# Neural-network predictions for materials that may not exist (not simulated directly)

Calculations on TaTe4I (space group No. 2) (calculated at 300 K) with ML-r2SCAN yield a lattice thermal diffusivity of 1.1 mm²/s.

With ML-r2SCAN+rVV10, we obtain for ScC3Si4 (space group No. 122) a cohesive energy of 6.1 eV/atom.